Machine-learning estimates, not calculations

formula & symmetry & system & functional & remark & result \\
\hline
3C-SiC & - & Ge_Si substitutional defect immediately neighbouring substitutional B on the Si site & ML-HSE06 & - & binding energy (positive if they attract) (B_Si(-1) + Ge_Si(0) → B_Si–Ge_Si(-1)) 0 eV \\
monoclinic HfO2 & - & substitutional C on the Hf site and Ag substituting for Hf on neighbouring sites & estimated HSE06 & shallow levels aren't counted & E(-2/-3) − E_VBM 2.17 eV \\
w-AlN & - & Sb_Al substitution next to W replacing an Al atom & ML-estimated HSE06 & shallow levels aren't counted & CBM-referenced depth of ε(-1/-2) 0.25 eV \\
hexagonal La2O3 & - & Ba_La-H_i complex & ML-estimated HSE06 & - & reaction energy gain for Ba_La(-1) + H_i(-1) → Ba_La–H_i(-2) 0.03 eV \\
ZB InP & - & Na on In's site next to Ta on In's site & surrogate HSE06 & - & binding energy of the neutral pair 2.92 eV \\
zinc-blende ZnTe & - & Ti_Zn with a neighbouring V_Zn in the -2 charge state & ML-r2SCAN & - & migration barrier 1.54 eV \\
tetragonal SrTiO3 & - & interstitial N atoms [-3] & estimated HSE06 & - & hopping barrier for long-range diffusion 1.62 eV \\
θ-Al2O3 & - & Cl_O-Hf_Al pair & ML-predicted HSE06 & shallow levels aren't counted & transition level above valence band (+1/0) 4.83 eV \\
germanium & - & N substituting for Ge and the F_Ge substitutional defect side by side & surrogate HSE06 & - & complex binding energy, F_Ge(+1) + N_Ge(-1) → F_Ge–N_Ge(0) 2.49 eV \\
bixbyite In2O3 & - & arsenic at an oxygen site paired with an extra, interstitial copper atom & ML-predicted HSE06 & shallow levels aren't counted & energy of the +4/+2 transition above the valence band top 1.12 eV \\
monoclinic ZrO2 & - & 1NN complex of Ge on the Zr sublattice with substitutional Si on the O site & ML-estimated HSE06 & - & binding energy (positive if they attract) (Ge_Zr(-2) + Si_O(-2) → Ge_Zr–Si_O(-4)) -0.08 eV \\
wurtzite GaN & P63mc & nearest-neighbor pair of a manganese atom at an interstitial site and cadmium substituting for gallium & surrogate HSE06 & shallow levels aren't counted & ε(+2/+1) referenced to the valence band edge 1.2 eV \\